A fitted model's guesses

We ran ML-r2SCAN meta-GGA on YMnW6 in #123 and found that its plasmonic quality −ε1/ε2 at 633 nm is 0.08.

When ZnBa3Ni in #221 is calculated with ML-r2SCAN meta-GGA, the plasmonic quality −ε1/ε2 at 633 nm is 0.38.

When Sc4PtCu in #123 is calculated with ML-r2SCAN meta-GGA, the plasmonic quality −ε1/ε2 at 633 nm is 0.29.

We ran ML-r2SCAN meta-GGA on Ba6Al5N in #167 and found that its plasmonic quality −ε1/ε2 at 633 nm is 0.01.

When La4Ni7P6 in #229 is calculated with ML-r2SCAN meta-GGA, the plasmonic quality −ε1/ε2 at 633 nm is 0.06.

When CaHfAu2 in #123 is calculated with ML-r2SCAN meta-GGA, the plasmonic quality −ε1/ε2 at 633 nm is 0.26.

We ran ML-r2SCAN meta-GGA on YAg2Ga in #160 and found that its plasmonic quality −ε1/ε2 at 633 nm is 0.35.

When Mg3In12Pd in Pnma is calculated with ML-r2SCAN meta-GGA, the plasmonic quality −ε1/ε2 at 633 nm is 2.08.

When ordered SrIn0.5Ga3.5 in #115 is calculated with ML-r2SCAN meta-GGA, the plasmonic quality −ε1/ε2 at 633 nm is 0.00.

When Zr17Ta2InFe4 in #107 is calculated with ML-r2SCAN meta-GGA, the plasmonic quality −ε1/ε2 at 633 nm is 0.13.

We ran ML-r2SCAN meta-GGA on BaMgAg2 in #123 and found that its plasmonic quality −ε1/ε2 at 633 nm is 0.71.

We ran ML-r2SCAN meta-GGA on Sm5Mg42Cu7Bi12 in #4 and found that its plasmonic quality −ε1/ε2 at 633 nm is 0.17.

We ran ML-r2SCAN meta-GGA on Ba2TbYb2Zn12Ag8 in #165 and found that its plasmonic quality −ε1/ε2 at 633 nm is 0.94.

We ran ML-r2SCAN meta-GGA on Zr12CuPdSe4 in #143 and found that its plasmonic quality −ε1/ε2 at 633 nm is 0.07.

When La3In9Cu2SiSn in P4/mmm is calculated with ML-r2SCAN meta-GGA, the plasmonic quality −ε1/ε2 at 633 nm is 0.44.

We ran ML-r2SCAN meta-GGA on MnBe2Al4 in #63 and found that its plasmonic quality −ε1/ε2 at 633 nm is 0.11.

We ran ML-r2SCAN meta-GGA on Y3Pd7Ge4 in #12 and found that its plasmonic quality −ε1/ε2 at 633 nm is 0.06.

When Pt4PSi in P4/mmm is calculated with ML-r2SCAN meta-GGA, the plasmonic quality −ε1/ε2 at 633 nm is 0.25.

We ran ML-r2SCAN meta-GGA on LaCuGa in #198 and found that its plasmonic quality −ε1/ε2 at 633 nm is 0.16.

We ran ML-r2SCAN meta-GGA on Bi4Pd2Ag5 in #10 and found that its plasmonic quality −ε1/ε2 at 633 nm is 0.48.

We ran ML-r2SCAN meta-GGA on Na13Cd2 in #2 and found that its plasmonic quality −ε1/ε2 at 633 nm is 4.63.

When Y2Ni3PtTi4 in #115 is calculated with ML-r2SCAN meta-GGA, the plasmonic quality −ε1/ε2 at 633 nm is 0.05.

When Nb2VSn in #40 is calculated with ML-r2SCAN meta-GGA, the plasmonic quality −ε1/ε2 at 633 nm is 0.02.

We ran ML-r2SCAN meta-GGA on Pd6GaGe in #123 and found that its plasmonic quality −ε1/ε2 at 633 nm is 0.14.

When CaAg2ZnIn in #44 is calculated with ML-r2SCAN meta-GGA, the plasmonic quality −ε1/ε2 at 633 nm is 1.38.

When FeRh6As in #123 is calculated with ML-r2SCAN meta-GGA, the plasmonic quality −ε1/ε2 at 633 nm is 0.25.

When HfAuAl in P6/mmm is calculated with ML-r2SCAN meta-GGA, the plasmonic quality −ε1/ε2 at 633 nm is 0.04.

We ran ML-r2SCAN meta-GGA on CaNi5Sn2Pd in #187 and found that its plasmonic quality −ε1/ε2 at 633 nm is 0.33.

When Ti3SiNi4P8 in Pmmm is calculated with ML-r2SCAN meta-GGA, the plasmonic quality −ε1/ε2 at 633 nm is 0.01.

We ran ML-r2SCAN meta-GGA on Ba5Cu4 in C2/m and found that its plasmonic quality −ε1/ε2 at 633 nm is 0.64.

When AuCu5In7 in #44 is calculated with ML-r2SCAN meta-GGA, the plasmonic quality −ε1/ε2 at 633 nm is 1.05.

When Mn10Sn2AsN in #225 is calculated with ML-r2SCAN meta-GGA, the plasmonic quality −ε1/ε2 at 633 nm is 0.03.